# A fitted model's guesses for materials that may not exist

Calculations on TaSbP2Se8 (R-3m) with ML-r²SCAN+rVV10 yield a vibrational zero-point energy of 28.9 meV atom⁻¹.
Calculations on MnGa2TeO3 (P1, No. 1) with ML-r²SCAN+rVV10 yield a vibrational zero-point energy of 53.6 meV atom⁻¹.
With ML-r²SCAN+rVV10, we obtain for Cs2NaPaSe4 (P2/m) a vibrational zero-point energy of 19.8 meV atom⁻¹.
Calculations on RuCoAs (P-62m, No. 189) with ML-r2SCAN meta-GGA yield a vibrational zero-point energy of 34.9 meV atom⁻¹.
With ML-r2SCAN meta-GGA, we obtain for ordered Sr0.5Ba0.5F2 (Pbam, No. 55) a vibrational zero-point energy of 36.6 meV atom⁻¹.
Calculations on BTaO4 (Pnma, No. 62) with ML-r²SCAN+U yield a vibrational zero-point energy of 98 meV atom⁻¹.
Calculations on Mn2ScO5 (Pbam, No. 55) with ML-r²SCAN+U yield a vibrational zero-point energy of 74.5 meV atom⁻¹.
With ML-r²SCAN+U, we obtain for IrInTeO6 (P4_2nm, No. 102) a vibrational zero-point energy of 70.0 meV atom⁻¹.
With ML-r²SCAN+rVV10, we obtain for KNaMgO2 (C2/c) a vibrational zero-point energy of 53.3 meV atom⁻¹.
With ML-r²SCAN+rVV10, we obtain for CsPTeS2 (Immm, No. 71) a vibrational zero-point energy of 34.9 meV atom⁻¹.
Calculations on CaMn2SnO6 (R3) with ML-r²SCAN+U yield a vibrational zero-point energy of 65.0 meV atom⁻¹.
Calculations on Rb2PtO3 (Fddd, No. 70) with ML-r2SCAN meta-GGA yield a vibrational zero-point energy of 48.6 meV atom⁻¹.
Calculations on SnSi2O6 (C2/c, No. 15) with ML-r2SCAN meta-GGA yield a vibrational zero-point energy of 94 meV atom⁻¹.
Calculations on Sc2VNi6B3 (R-3, No. 148) with ML-r²SCAN+rVV10 yield a vibrational zero-point energy of 52.4 meV atom⁻¹.
Calculations on CuMg2GaS4 (I-4, No. 82) with ML-r2SCAN meta-GGA yield a vibrational zero-point energy of 42.8 meV atom⁻¹.
With ML-r²SCAN+rVV10, we obtain for AgIn4GaTe8 (P-42m, No. 111) a vibrational zero-point energy of 19.9 meV atom⁻¹.
Calculations on Y12GeO20 (I23, No. 197) with ML-r2SCAN meta-GGA yield a vibrational zero-point energy of 61.0 meV atom⁻¹.
Calculations on Cu[Al(OH)4]Cl (P-1, No. 2) with ML-r2SCAN meta-GGA yield a vibrational zero-point energy of 159 meV atom⁻¹.
Calculations on FeAl6 (Cmcm, No. 63) with ML-r2SCAN meta-GGA yield a vibrational zero-point energy of 47.8 meV atom⁻¹.
With ML-r²SCAN+rVV10, we obtain for LiZnTe2 (I-42d) a vibrational zero-point energy of 28.1 meV atom⁻¹.
Calculations on Al5Zn9Ga6 (R3m, No. 160) with ML-r2SCAN meta-GGA yield a vibrational zero-point energy of 27.1 meV atom⁻¹.
With ML-r²SCAN+U+rVV10, we obtain for NiAl2Cl8 (C2/c, No. 15) a vibrational zero-point energy of 40.0 meV atom⁻¹.
With ML-r2SCAN meta-GGA, we obtain for Sr(SZrN)2 (C2/c, No. 15) a vibrational zero-point energy of 51.3 meV atom⁻¹.
With ML-r²SCAN+rVV10, we obtain for As2Te2S (P-1) a vibrational zero-point energy of 26.3 meV atom⁻¹.
With ML-r2SCAN meta-GGA, we obtain for Sc6Ga6Si5O3 (Pnma, No. 62) a vibrational zero-point energy of 45.7 meV atom⁻¹.
With ML-r²SCAN+rVV10, we obtain for Ga2ScSb3 (I-4m2, No. 119) a vibrational zero-point energy of 25.8 meV atom⁻¹.
With ML-r²SCAN+U+rVV10, we obtain for K3Tl3MnBr8 (R-3m, No. 166) a vibrational zero-point energy of 15.5 meV atom⁻¹.
With ML-r2SCAN meta-GGA, we obtain for Mn3Al2Ni4Pd12 (P4/mbm) a vibrational zero-point energy of 30.8 meV atom⁻¹.
With ML-r²SCAN+U, we obtain for AgGaV2O7 (P1, No. 1) a vibrational zero-point energy of 69.7 meV atom⁻¹.
Calculations on Gd2GeF2 (P-3m1, No. 164) with ML-r2SCAN meta-GGA yield a vibrational zero-point energy of 32.4 meV atom⁻¹.
Calculations on CaSb (Cmcm, No. 63) with ML-r2SCAN meta-GGA yield a vibrational zero-point energy of 23.2 meV atom⁻¹.
Calculations on Na3P (P2_13, No. 198) with ML-r²SCAN+rVV10 yield a vibrational zero-point energy of 29.0 meV atom⁻¹.